# Learned estimates of DFT results for known or invented materials

[ML-DFT (r2SCAN)] Be1 H5 Rb3 in I4/mcm, tetragonal, temperature: 300: mean κ_lat at 300 K with no phonon–isotope scattering (r2SCAN phonon BTE) = 1.23 W m⁻¹ K⁻¹
[ML-DFT (r2SCAN)] Co1 Cs1 Ge1 Te4 in Pbcm, orthorhombic, temperature: 300: mean κ_lat at 300 K with no phonon–isotope scattering (r2SCAN phonon BTE) = 0.78 W m⁻¹ K⁻¹
[ML-r2SCAN+U] Al2 Mo4 O9 in P3̄c1, trigonal, absolute temperature 300 K: lattice thermal conductivity κ_pure of isotopically pure material = 18.4 W m⁻¹ K⁻¹
[ML-DFT (r2SCAN)] AgBa3Ti5SbO16 in P21/m, temperature: 300: mean κ_lat at 300 K with no phonon–isotope scattering (r2SCAN phonon BTE) = 1.51 W m⁻¹ K⁻¹
[ML-r2SCAN+rVV10] As8 Au6 Ge1 Nd6 Pb1 in Fm3̄m, cubic: mean κ_lat at 300 K with no phonon–isotope scattering (r2SCAN phonon BTE) = 0.95 W m⁻¹ K⁻¹
[ML-DFT (r2SCAN)] Ge1 Hf1 N4 Y2 in P2/m, monoclinic, absolute temperature 300 K: lattice thermal conductivity κ_pure of isotopically pure material = 3.8 W m⁻¹ K⁻¹
[ML-DFT (r2SCAN)] K3 O10 Rb2 Sb5 in C2/c, monoclinic, temperature: 300: mean κ_lat at 300 K with no phonon–isotope scattering (r2SCAN phonon BTE) = 0.81 W m⁻¹ K⁻¹
[ML-r2SCAN+rVV10] Ca2BiScS6 in P21/c: mean κ_lat at 300 K with no phonon–isotope scattering (r2SCAN phonon BTE) = 1.75 W m⁻¹ K⁻¹
[ML-r2SCAN+rVV10] Ba1 Cs1 Hf1 Rb1 Te4 in I222, orthorhombic: mean κ_lat at 300 K with no phonon–isotope scattering (r2SCAN phonon BTE) = 0.39 W m⁻¹ K⁻¹
[ML-DFT (r2SCAN)] Ba1 Lu2 S4 in Pnma, orthorhombic, absolute temperature 300 K: lattice thermal conductivity κ_pure of isotopically pure material = 3.8 W m⁻¹ K⁻¹
[ML-r2SCAN+rVV10] Cs2SnAs2 in Ibam: mean κ_lat at 300 K with no phonon–isotope scattering (r2SCAN phonon BTE) = 0.74 W m⁻¹ K⁻¹
[ML-DFT (r2SCAN)] O24 Pb3 Sn1 Ta8 in C2/c, monoclinic: mean κ_lat at 300 K with no phonon–isotope scattering (r2SCAN phonon BTE) = 1.61 W m⁻¹ K⁻¹
[ML-r2SCAN+rVV10] B1 Te1 in P3̄m1, trigonal, temperature: 300: mean κ_lat at 300 K with no phonon–isotope scattering (r2SCAN phonon BTE) = 80 W m⁻¹ K⁻¹
[ML-DFT (r2SCAN)] ordered CdSe₀.₅S₀.₅ in P3m1, trigonal, temperature: 300: mean κ_lat at 300 K with no phonon–isotope scattering (r2SCAN phonon BTE) = 7.9 W m⁻¹ K⁻¹
[ML-DFT (r2SCAN)] Ge1 O8 P2 Sr1 in C2/c, monoclinic, absolute temperature 300 K: lattice thermal conductivity κ_pure of isotopically pure material = 3.7 W m⁻¹ K⁻¹
[ML-DFT (r2SCAN)] Ag1 Al1 Mg1 S3 in Cc, monoclinic, temperature: 300: mean κ_lat at 300 K with no phonon–isotope scattering (r2SCAN phonon BTE) = 1.83 W m⁻¹ K⁻¹
[ML-r2SCAN+rVV10] Cr2 Mg1 S3 Se1 in I4/mmm, tetragonal, absolute temperature 300 K: lattice thermal conductivity κ_pure of isotopically pure material = 17.3 W m⁻¹ K⁻¹
[ML-r2SCAN+rVV10] Cs2 Hg1 S4 Ti1 in P3m1, trigonal, absolute temperature 300 K: lattice thermal conductivity κ_pure of isotopically pure material = 0.50 W m⁻¹ K⁻¹
[ML-DFT (r2SCAN)] Fe1 K1 Na1 O3 in C2/c, monoclinic, absolute temperature 300 K: lattice thermal conductivity κ_pure of isotopically pure material = 3.16 W m⁻¹ K⁻¹
[ML-r2SCAN+rVV10] Cs2CaSiS4 in C2/c, temperature: 300: mean κ_lat at 300 K with no phonon–isotope scattering (r2SCAN phonon BTE) = 0.59 W m⁻¹ K⁻¹
[ML-DFT (r2SCAN)] Fr3Rb3Np2TeS8 in Pmn21, at 300 K: lattice thermal conductivity κ_pure of isotopically pure material = 0.44 W m⁻¹ K⁻¹
[ML-r2SCAN+U] Ni2 O4 Sn1 in Fd3̄m, cubic, absolute temperature 300 K: lattice thermal conductivity κ_pure of isotopically pure material = 26.9 W m⁻¹ K⁻¹
[ML-DFT (r2SCAN)] Al2 O6 Sr3 in P4/mmm, tetragonal: mean κ_lat at 300 K with no phonon–isotope scattering (r2SCAN phonon BTE) = 8.5 W m⁻¹ K⁻¹
[ML-DFT (r2SCAN)] CsSbS2 in P21/c, at 300 K: lattice thermal conductivity κ_pure of isotopically pure material = 0.55 W m⁻¹ K⁻¹